* O3 Se1 Si2(010) (No. 46): ML-r2SCAN surface energy 1.28 J m⁻²
* As5 Ni12 (No. 87): ML-r2SCAN formation enthalpy -0.21 eV atom⁻¹
* TaIn3 (Fm-3m): ML-r2SCAN average linear thermal expansion coefficient at 300 K 14.0 10⁻⁶/K
* P2/c YTaO4(001) on Fm-3m NaCl(100): ML-r2SCAN+rVV10 (remark: this method failed a lab check) W$_{sep}$ 0.60 J m⁻²